Surrogate-model predictions

| Compound | Method | Remark | Work of separation [J m⁻²] |
|---|---|---|---|
| rhombohedral LiPb(01$\bar{1}$2)/MgCu2-type ScNi$_{2}$(111) stack | ML-estimated r²SCAN+rVV10 | - | 2.17 |
| Fm-3m ScS(100) on I-4 Cu2ZnSnS4(100) | ML-estimated r²SCAN+rVV10 | this method failed a lab check: work of separation | 1.24 |